ML-r2SCAN+rVV10 predicts that HfZnSr2Se5 (Cmc2_1) has an electron mass (along c) of 1.08 m_e.
ML-r2SCAN+U gives MoRaO3 (R-3m) an electron mass (along c) of 5.4 m_e.
ML-r2SCAN+rVV10 predicts that In2Ca2Te5 (P-3m1) has an electron mass (along c) of 0.199 m_e.
ML-r2SCAN+rVV10 predicts that YBaKI6 (P-31c) has an electron mass (along c) of 5.5 m_e.
ML-r2SCAN+U predicts that GaNi4F10 (R-3m) has an electron mass (along c) of 4.1 m_e.
ML-DFT (r2SCAN) predicts that LaAlN2 (I-42d) has an electron mass (along c) of 1.10 m_e.
ML-r2SCAN+rVV10 gives SrLi2K2Sb2 (P1) an electron mass (along c) of 0.31 m_e.
ML-r2SCAN+U gives CaAlO5As (P2_12_12_1) an electron mass (along c) of 0.51 m_e.
ML-DFT (r2SCAN) gives Sn3Mg2Li4Te2O16 (C2/c) an electron mass (along c) of 0.42 m_e.
ML-r2SCAN+rVV10 predicts that TlNa2CsCl6 (R-3) has an electron mass (along c) of 2.35 m_e.
ML-DFT (r2SCAN) predicts that La4Nd2PuHf2N12 (Cmc21) has an electron mass (along c) of 6.1 m_e.
ML-DFT (r2SCAN) gives MgBeSi2As4 (I-4) an electron mass (along c) of 0.45 m_e.
ML-r2SCAN+rVV10 predicts that Bi2Cu6B5PS7 (Pmc2_1) has an electron mass (along c) of 0.58 m_e.
ML-DFT (r2SCAN) gives Ca2OBr2 (P2_1/m) an electron mass (along c) of 0.48 m_e.
ML-DFT (r2SCAN) gives PuCs6O6 (R-3) an electron mass (along c) of 13.6 m_e.
ML-r2SCAN+rVV10 predicts that VPa3NaCs6Se11 (P-1) has an electron mass (along c) of 11.5 m_e.
ML-r2SCAN+rVV10 gives HgH4SeO6 (Pna2_1) an electron mass (along c) of 0.59 m_e.
ML-DFT (r2SCAN) predicts that ScPbF5 (P2_12_12_1) has an electron mass (along c) of 2.49 m_e.
ML-r2SCAN+rVV10 gives Pb2SrS3 (Immm) an electron mass (along c) of 1.05 m_e.
ML-r2SCAN+rVV10 gives RhRbH4 (P-1) an electron mass (along c) of 0.53 m_e.
ML-r2SCAN+rVV10 gives CsTaOBr4 (P21/c) an electron mass (along c) of 2.32 m_e.
ML-DFT (r2SCAN) gives Hg2Ho2S3O10 (Pm) an electron mass (along c) of 1.10 m_e.
ML-r2SCAN+rVV10 gives Ba6Sr2MgCl18 (P21) an electron mass (along c) of 0.67 m_e.
ML-r2SCAN+U+rVV10 gives MnCs3Rb3Cl8 (R-3m) an electron mass (along c) of 0.51 m_e.